Machine-learning estimates (not calculations).

ML-r²SCAN run on Zn11RhSr in C2/m finished: bare conduction-electron plasma energy Ep = 4.8 eV
ML-r²SCAN run on Mg8Ag2In3 in Cmmm finished: bare conduction-electron plasma energy Ep = 5.3 eV